{"compound": "single-layer ZrSe₂ in contact with Cd(101̄0)", "method": "ML-r2SCAN+rVV10 with HSE06 band edges", "remark": "this method failed a lab check", "barrier height ΦBn [eV]": 0.23}